Surrogate-model predictions

Q: What does ML-predicted HSE06 give for the Be-Sc pair (BeAl–ScAl) in wurtzite aluminum nitride?
A: The binding energy (positive if they attract) (between neutral defects) is 0.12 eV.